Machine-learning estimates, not calculations

When the nearest-neighbour pair of substitutional I on the C site and one Sb atom in place of a host C atom in 4H-SiC is calculated with ML-HSE06 (remark: shallow levels aren't counted), the transition level above valence band (+2/+1) is 2.43 eV.
When a nearest-neighbor pair of an extra, interstitial fluorine atom and an Al_B substitution in cubic BN is calculated with ML-HSE06, the fixed-charge binding energy for Al_B(0) + F_i(0) → Al_B–F_i(0) is 0.6 eV.
We ran estimated HSE06 on a complex of a W_Zn substitution and an extra, interstitial tellurium atom in ZnTe (F-43m) and found that its pair binding energy at total charge +1 is 0.6 eV.
We ran ML-r2SCAN on zirconium migration by the vacancy mechanism in BAs (F-43m) (zinc-blende, on B's site, paired with a vacancy of B, charge 0) and found that its energy barrier for diffusion (excluding formation) is 4.04 eV.
We ran ML-estimated HSE06 on the Ti_In-Na_i pair in bixbyite In2O3 and found that its binding energy, neutral complex from neutral partners is -0.21 eV.
When substitutional Te on the O sublattice diffusing with a O vacancy in the -2 charge state in HfO2 (polar orthorhombic) is calculated with estimated r2SCAN, the migration energy is 3.45 eV.
When the Te_N substitutional defect with the B_Si substitutional defect as its nearest neighbour in Si2N2O (Cmc21) is calculated with ML-HSE06 (remark: shallow levels aren't counted), the 0/-2 level, VBM-referenced is 5.86 eV.
We ran ML-estimated HSE06 on the Al_Hf-Si_Hf pair in hafnon (HfSiO4) (remark: shallow levels aren't counted) and found that its +2/+1 charge-state transition energy above the VBM is 0.29 eV.